Estimated by a model fitted to DFT

We ran estimated HSE06 on a nearest-neighbor pair of palladium replacing a silicon atom and a phosphorus atom occupying a carbon site in 4H-SiC (remark: shallow levels aren't counted) and found that its energy of the +1/0 transition above the valence band top is 0.69 eV.

When a complex of a calcium atom occupying an aluminum site and gallium at an aluminum site in θ-Al2O3 is calculated with ML-predicted HSE06, the defect-pair binding energy for Ca_Al(0) + Ga_Al(0) → Ca_Al–Ga_Al(0) is 0.03 eV.

When a nearest-neighbor pair of a Ti_Zr substitution and a B atom occupying a Zr site in monoclinic ZrO2 in P21/c is calculated with surrogate HSE06, the fixed-charge binding energy (q = +3) is 0.26 eV.

When In on Hf's site next to interstitial C in Hf0.5Zr0.5O2 in hafnia's polar orthorhombic form, with Hf and Zr in alternate (001) planes is calculated with ML-estimated HSE06 (remark: shallow levels aren't counted), the -3/-4 thermodynamic level (from VBM) is 5.49 eV.

When interstitial Al, q = +1 in tetragonal SrTiO3 is calculated with estimated r2SCAN, the migration barrier is 1.25 eV.

When the nearest-neighbour configuration of Ti substituting for Hf and W at a site normally held by Hf in m-HfO2 is calculated with ML-predicted HSE06 (remark: shallow levels aren't counted), the ε(+1/0) referenced to the valence band edge is 3.45 eV.

We ran estimated HSE06 on a complex of the gallium vacancy and a gallium vacancy in InGaZnO4 in P2/m (an ordered alloy) (remark: shallow levels aren't counted) and found that its location of ε(-2/-3) above the valence band edge is 1.99 eV.

When an arsenic atom occupying a nitrogen site paired with a Ni_i interstitial in wurtzite AlN is calculated with ML-HSE06 (remark: shallow levels aren't counted), the E(+4/+3) − E_VBM is 0.06 eV.

We ran estimated HSE06 on interstitial H paired with La on the Ga sublattice at nearest-neighbour distance in wurtzite GaN in P63mc (remark: shallow levels aren't counted) and found that its thermodynamic charge transition level (+1/-1) from the valence band is 2.93 eV.

When the C_In–V_In complex in charge state -2 in bixbyite In2O3 is calculated with ML-predicted r2SCAN, the migration barrier is 2.52 eV.

When substitutional Mo on the C sublattice diffusing with a C vacancy [-2] in diamond is calculated with surrogate r2SCAN, the kinetic barrier to long-range diffusion is 7.66 eV.

We ran surrogate r2SCAN on substitutional Lu on the Ni sublattice diffusing with a Ni vacancy in fluorite-type NiSi2 and found that its migration energy is 3.49 eV.

We ran surrogate HSE06 on a nearest-neighbor pair of a nitrogen interstitial and a Ge_Si substitution in alpha-quartz SiO2 in P3221 and found that its binding energy (positive if they attract) (Fermi level at the valence band's top) is 0.15 eV.

When the W-on-In substitution next to one N atom in place of a host P atom in zinc-blende InP in F-43m is calculated with estimated HSE06 (remark: shallow levels aren't counted), the +3/+2 level, VBM-referenced is 0.09 eV.

We ran surrogate r2SCAN on interstitially diffusing Mn in the +1 charge state in GeO2 in P3121 (α-quartz) and found that its migration barrier is 0.31 eV.

We ran ML-estimated DFT-HSE06 on B on Si's site next to interstitial vanadium (V, which isn't a vacancy) in diamond cubic Si in Fd-3m and found that its Eb for Fermi energy at the conduction band edge (energy cost of separating the pair) is 0.4 eV.